Estimates, from a fitted model

Thanks — so ZrN0.0282C0.9118 has an ML-estimated elastic constant C11 of 439 GPa, right?
Exercise 4. Use the fact that the ML-estimated elastic stiffness constant C11 of MnBaF3 is 101 gigapascals.